ML-r²SCAN shifted to the HSE06 gap gives FrCsK4Zn2O5 (space group Cmm2) an optical anisotropy Δn (589 nm) of 0.06.
ML-r²SCAN shifted to the HSE06 gap predicts that Na4Ti5O12 (space group Cm) has an optical anisotropy Δn (589 nm) of 0.08.